Calculated results with some random noise added

Formula, Symmetry, Case, Functional, Remark, Result
α-Al2O3, "R-3c, No. 167", defect pair of F at the O position and C at the O position (FO–CO), approximate HSE06, C_O–F_O(-1) has rearranged away from the named sites, (0/-) charge transition level above the VBM 5.08 eV
monoclinic HfO2, P21/c, S on O's site, approximate HSE06, the host may rearrange around S_O(+6); S_O(+6) may not be converged, (6+/4+) charge transition level above the VBM 1.18 eV
GaN, -, defect pair of a native N interstitial and P at the N position (N_{i}–P_{N}), approximate HSE06, -, (+/0) charge transition level above the VBM 1.9 eV
InGaZnO4, P2/m, "N on O's site, an ordered alloy", approximate HSE06, -, (0/-) charge transition level above the VBM 2.16 eV
4H-SiC, "P63mc, No. 186", defect pair of a F interstitial and P at the Si position (F_{i}–P_{Si}), approximate HSE06, -, (2+/0) charge transition level above the VBM 0.61 eV
C-type Sc2O3, -, N at the O position (NO), approximate HSE06, -, (4+/2+) charge transition level above the VBM 1.38 eV
diamond cubic Si, Fd-3m, interstitial N, approximate HSE06, -, (+/0) charge transition level above the VBM -0.02 eV
ZnO, -, defect pair of Sn at the Zn position and Ga at the Zn position (SnZn–GaZn), approximate HSE06, -, (3+/+) charge transition level above the VBM 1.86 eV
MgO, Fm-3m, Li on Mg's site next to a vacancy of Mg, approximate HSE06, -, (2-/3-) charge transition level above the VBM 1.73 eV
monoclinic HfZrO4, "Pc, No. 7", "defect pair of Si at the Hf position and La at the Hf position (SiHf–LaHf), chemically ordered alloy", approximate HSE06, La_Hf–Si_Hf(-1) can rearrange into a lower defect, (0/-) charge transition level above the VBM 1.28 eV
rutile SnO2, "P42/mnm, No. 136", defect pair of an O vacancy and Ga at the Sn position (VO–GaSn), approximate HSE06, at or just beyond a band edge in HSE06, (+/0) charge transition level above the VBM 3 eV
cubic diamond (C), -, defect pair of substitutional P and substitutional N (PC–NC), approximate HSE06, -, (+/0) charge transition level above the VBM 3.64 eV
AlN, -, defect pair of Zr at the Al position and Ga at the Al position (ZrAl–GaAl), approximate HSE06, -, (+/0) charge transition level above the VBM 4.57 eV
β-Si3N4, "P63/m, No. 176", defect pair of O at the N position and O at the N position (ON–ON), approximate HSE06, the host may rearrange around O_N–O_N(-2); some electrons of O_N–O_N(-3) may be the host's own, (2-/3-) charge transition level above the VBM 5.2 eV
baddeleyite (ZrO2), -, defect pair of Nb at the Zr position and Ga at the Zr position (NbZr–GaZr), approximate HSE06, -, (+/0) charge transition level above the VBM 0.64 eV
α-quartz SiO2, -, defect pair of a Cu interstitial and B at the Si position (Cu_{i}–B_{Si}), approximate HSE06, the host may rearrange around B_Si–Cu_i(-2), (0/2-) charge transition level above the VBM 6.79 eV
2H-WS2, -, defect pair of C at the S position and C at the S position (CS–CS), approximate HSE06, -, (0/-) charge transition level above the VBM 0.21 eV
beta-Ga2O3, -, defect pair of Zn at the Ga position and Ca at the Ga position (ZnGa–CaGa), approximate HSE06, the host may rearrange around Ca_Ga–Zn_Ga(+1), (+/0) charge transition level above the VBM 0.21 eV